# Output of a DFT surrogate

Formula & Symmetry & System & Functional & Remark & Result \\
\hline
I41md NbAs(103) on F-43m BAs(110) & - & - & ML-r²SCAN+rVV10 with HSE06 band edges & this method failed a lab check & electron barrier 1.3 eV \\
GdGa6MoClO13 & P-1 & - & ML-r²SCAN+U & - & energy of formation -2.3 eV/atom \\
ErAs/Si(111) contact, with In segregation & - & - & ML-r²SCAN with HSE06 band edges & this method failed a lab check; 4f levels left out & electron barrier 0.5 eV \\
β-NaN$_{3}$(11$\bar{2}$0) deposited on C15 ScNi$_{2}$(100) & - & - & ML-r²SCAN+rVV10 & this method failed a lab check & work of separation 1.6 J/m² \\
Rh$_{6}$Sn$_{5}$B$_{2}$ & P6$_{3}$/mmc, hexagonal & - & ML-r²SCAN & - & mean linear thermal expansion at 300 K 10 ppm/K \\
Y$_{2}$CrMn$_{3}$ & P6$_{3}$/mmc, hexagonal & - & ML-r²SCAN & - & plasma frequency 1.9 eV \\
glassy 72WO$_{3}$·16.9SiO$_{2}$·5.8Ga$_{2}$O$_{3}$·5.3ZrO$_{2}$ & - & - & ML-r²SCAN+rVV10 & a learned potential made the glass & Young's modulus 40 GPa \\
(10$\bar{2}$)-oriented InHf$_{6}$N$_{3}$ surface & P2$_{1}$/m, monoclinic & - & ML-r²SCAN & - & surface energy 1.5 J/m2 \\
Mg$_{9}$Mn$_{3}$Se$_{4}$O$_{8}$ & P4/nbm, tetragonal & - & ML-r²SCAN+rVV10 and PBEsol+U & - & electronic permittivity 5.1 \\
B$_{12}$H$_{13}$N$_{3}$Te & P$\bar{1}$, triclinic & - & ML-r²SCAN+rVV10 & - & hole mass 6 m_e \\
Ti3Pt5 on GaN(10-10) & - & - & ML-r²SCAN & - & interface energy 1.1 J/m² \\
CaAuZn$_{4}$ & P$\bar{1}$, triclinic & - & ML-HSE & - & predicted band gap 0.0 eV \\
glassy Ge$_{8}$Sb$_{9}$Se$_{83}$ & - & - & ML-r²SCAN+D3 & a learned potential made the glass & formation energy 0.0 eV/atom \\
glassy Mg$_{0.67}$Al$_{0.33}$O$_{0.862}$N$_{0.202}$ & - & - & ML-r²SCAN & a learned potential made the glass & static dielectric constant 10 \\
a-SiO$_{2}$/TbO_x/a-HfO$_{2}$ (10.9×10¹⁴ Tb atoms/cm² in the interlayer) & - & - & ML-r²SCAN & a learned potential made the glass; this method failed a lab check; the HfO2 is largely crystalline & threshold shift -0.41 V \\
Tl$_{7}$H$_{8}$KNO$_{3}$ & P2$_{1}$/c, monoclinic & - & ML-r²SCAN+rVV10 & - & bulk modulus 20 GPa \\
glassy 66.7Bi$_{2}$O$_{3}$·33.3TeO$_{2}$ & - & - & ML-r²SCAN+rVV10 & a learned potential made the glass & formation energy -1.3 eV/atom \\
V$_{2}$Co$_{4}$Ga$_{3}$ & P$\bar{3}$m1, trigonal & - & ML-r²SCAN & - & energy of formation -0.2 eV/atom \\
Zr7Cd2Ag4SnO24 & P-1 & - & ML-r²SCAN & - & mean lattice thermal conductivity with one isotope of each element at 300 K by the Boltzmann equation in r2SCAN 3 W/(m K) \\
Ba$_{2}$Mg$_{2}$Nb$_{3}$Cu$_{17}$Pd$_{12}$ & Cmmm, orthorhombic & - & ML-r²SCAN & - & plasma frequency 2.8 eV \\
Ti$_{3}$Rh$_{5}$/Ga$_{2}$AsP(001) contact & - & - & ML-r²SCAN & - & interface energy 0.8 J/m² \\
GaAsP (P fraction 0.4375)/AlGaP (Al fraction 0.375), strained to ZnSe$_{0.8125}$Te$_{0.1875}$ (001) & - & - & ML-HSE06 with spin–orbit coupling & this method failed a lab check & hole barrier from the first layer into the second 0.4 eV \\
CdZnTe$_{2}$ & P3m1, trigonal & Fe at the Zn position (Fe$_\text{Zn}$) & ML-r²SCAN+rVV10 with HSE06 band edges & further charges may be stable & transition level above valence band (0/-1) 1.6 eV \\
amorphous Hf0.8Y0.2O1.63P0.18 on GaN & - & - & ML-r²SCAN with hybrid band edges & a learned potential made the glass; this method failed a lab check & electron barrier 1.9 eV \\
SrPbP & P4/nmm & (110) surface & ML-r²SCAN & - & work function 3.6 eV \\
LaAuCu2In4 & R-3m & - & ML-r²SCAN & - & plasma frequency 5.0 eV \\
melt-quenched amorphous Ni$_{58}$Zr$_{13}$B$_{29}$ & - & - & ML-r²SCAN & a learned potential made the glass & density 7.7 g/cm³ \\
ZrGe$_{2}$O$_{6}$ & Pnnm, orthorhombic & neutral O vacancy (V$_\text{O}$), O-rich growth conditions & ML-GGA-PBEsol & - & defect formation energy 4.6 eV \\
YScO2Te & Immm & - & ML-r²SCAN & - & mean electron mass 1.0 m_e \\
crystalline Ru$_{3}$Ta gate electrode on a-HfO$_{2}$, with 7 interfacial O atoms per nm² & - & - & ML-r²SCAN & a learned potential made the glass; this method failed a lab check & effective work function 4.8 eV \\
glassy 56.2SnO$_{2}$·25In$_{2}$O$_{3}$·18.7SiO$_{2}$ & - & - & ML-r²SCAN+rVV10 & a learned potential made the glass & Young's modulus 109 GPa \\
NpH$_{3}$CPO$_{5}$ & Cc, monoclinic & - & ML-GW (G0W0@r²SCAN) & - & predicted band gap 4.1 eV \\